Surrogate-model predictions

{"formula": "3C-SiC", "sg": "F-43m", "case": "O-on-C substitution and Mo on the C sublattice on neighbouring sites", "xc": "ML-estimated HSE06", "remark": "shallow levels aren't counted", "+1/0 transition level relative to the CBM (downward) [eV]": 0.23}
{"formula": "diamond", "case": "Ga on C's site next to N on C's site", "xc": "ML-HSE06", "remark": "shallow levels aren't counted", "-1/-2 thermodynamic level below the CBM [eV]": 0.07}
{"formula": "cubic Sc2O3", "sg": "Ia-3", "case": "substitutional Cl on the O sublattice paired with a Zn_Sc substitution", "xc": "ML-HSE06", "remark": "shallow levels aren't counted", "+2/+1 level below the conduction band minimum [eV]": 5.02}
{"formula": "anatase TiO2", "case": "extra, interstitial carbon atom beside a missing oxygen atom", "xc": "ML-estimated HSE06", "remark": "shallow levels aren't counted", "transition level below conduction band (+2/+1) [eV]": 0.33}
{"formula": "silicon", "case": "Pd-on-Si substitution directly beside a single N atom replacing Si", "xc": "ML-estimated HSE06", "remark": "shallow levels aren't counted", "0/-1 level below the conduction band minimum [eV]": 0.52}
{"formula": "hexagonal La2O3", "case": "Cl_O-Li_La pair", "xc": "estimated HSE06", "remark": "shallow levels aren't counted", "E_C − ε(+1/-1) [eV]": 4.05}
{"formula": "Hf0.5Zr0.5O2 in hafnia's polar orthorhombic form, with Hf and Zr in alternate (001) planes", "case": "P on Hf's site next to interstitial Be", "xc": "surrogate HSE06", "remark": "shallow levels aren't counted", "+1/-1 level below the conduction band minimum [eV]": 1.23}
{"formula": "monoclinic ZrO2", "case": "vacancy on the zirconium site next to a carbon interstitial", "xc": "ML-estimated HSE06", "remark": "shallow levels aren't counted", "0/-2 level below the conduction band minimum [eV]": 1.7}
{"formula": "rock-salt MgO", "case": "Cl on O's site next to Zn on Mg's site", "xc": "surrogate HSE06", "remark": "shallow levels aren't counted", "depth of the 0/-1 level below the CBM [eV]": 0.07}
{"formula": "2H-WS2", "sg": "P63/mmc", "case": "nearest-neighbour pair of a single C atom replacing S and Zr occupying one W site", "xc": "ML-estimated HSE06", "remark": "shallow levels aren't counted", "0/-1 level below the conduction band minimum [eV]": 1.21}
{"formula": "wurtzite GaN", "case": "1NN complex of the Ba-on-Ga substitution with the As_N substitutional defect", "xc": "surrogate HSE06", "remark": "shallow levels aren't counted", "charge transition level (0/-1) below the conduction band minimum [eV]": 1.64}
{"formula": "wurtzite AlN", "case": "nearest-neighbor pair of Ta replacing an Al atom and a P_Al substitution", "xc": "estimated HSE06", "remark": "shallow levels aren't counted", "depth of the 0/-1 level below the CBM [eV]": 0.99}